Machine-learning estimates, not calculations

crystal, space group, case, theory, remark, result
4H-SiC, -, O on C's site next to Sn on Si's site, surrogate HSE06, shallow levels aren't counted, energy of the +1/0 transition above the valence band top 1.96 eV
wurtzite BeO, P63mc, complex of substitutional Hf on the Be sublattice and a Zn atom occupying a Be site, ML-estimated HSE06, shallow levels aren't counted, transition level for -2/-4 relative to the VBM 9.52 eV
baddeleyite (ZrO2), -, 1NN complex of an empty O lattice site with an interstitial Ni atom, estimated HSE06, shallow levels aren't counted, ε(+3/+2) above the valence band maximum 2.33 eV
Si2N2O, Cmc21, oxygen substituting for silicon paired with a manganese atom at an interstitial site, ML-predicted HSE06, shallow levels aren't counted, thermodynamic -2/-3 level above the valence band 5.76 eV
zinc-blende InP, -, B on In's site next to W on In's site, ML-predicted HSE06, shallow levels aren't counted, transition level for +3/+2 relative to the VBM 0.39 eV
θ-Al2O3, C2/m, single Ba atom replacing Al in the first coordination shell of one H atom in an interstitial position, ML-HSE06, shallow levels aren't counted, position of the +1/0 level above the VBM 1.06 eV
diamond cubic Si, Fd-3m, Te_Si-Cr_i complex, ML-HSE06, shallow levels aren't counted, +1/0 ionization level above the VBM 1.1 eV
hexagonal La2O3, -, first-neighbour pair formed by substitutional C on the O site and Ni at an interstitial site, surrogate HSE06, shallow levels aren't counted, -1/-2 ionization level above the VBM 3.63 eV